Machine-learning estimates, not calculations

ML-estimated HSE06 predicts that a nearest-neighbor pair of a Cu interstitial and interstitial Be in monoclinic HfO2 has a pair binding energy (Be_i(-2) + Cu_i(-1) → Be_i–Cu_i(-3)) of 0.38 eV.

ML-estimated HSE06 gives a nearest-neighbor pair of Li on the Al site and substitutional C on the Al sublattice in α-Al2O3 [R-3c] a binding energy (positive if they attract) (between neutral defects) of 5.2 eV.

estimated HSE06 gives B at a site normally held by Si with Sr on the C sublattice as its nearest neighbour in 4H-SiC [P63mc] a binding energy evaluated at the conduction band's bottom of 0.31 eV.